A machine-learned model estimated all of the following values to approximate the stated functional; they are not calculations or measurements. Some random noise has been added.

The value we adopt for the ML-predicted hybrid DFT (HSE06) neutral complex binding energy of a defect pair in MoSe₂ monolayer with an empty Mo lattice site next to the Br_Se substitutional defect is 2.39 eV.
In the ML-predicted DFT (r2SCAN) description of substitutional Al on the Si site at the interface of TiPt₃ on Si(111) (remark: an idealized interface), the segregation energy (final minus initial energy as the dopant leaves the semiconductor interior for the best interface site) is about -1.6 eV.
Evaluating the interfacial work of separation (both surfaces relaxed, impurity retained by the one that binds it more strongly) for the Cu(111)/Ta-terminated TaN(0001) (tungsten carbide structure) boundary decorated with H at 3/4 monolayer coverage (remark: not checked against measurements) with ML-predicted DFT (r2SCAN) gives about 1.6 J/m2.
If you need the binding energy (positive if they attract) (between neutral defects) for the Nb-W pair (Nb_{Si}–W_{Si}) in zincblende Si0.5Ge0.5 (F-43m, no. 216, ordered arrangement of the alloy atoms), ML-predicted hybrid DFT (HSE06) gives 1.6 eV.
Note on a single Zr interstitial at the interface between Pd₅In₃ and Si(111) (remark: an idealized interface): dopant segregation energy (positive if the dopant prefers the semiconductor interior to every interface site) with ML-predicted DFT (r2SCAN) is about -2.5 eV.
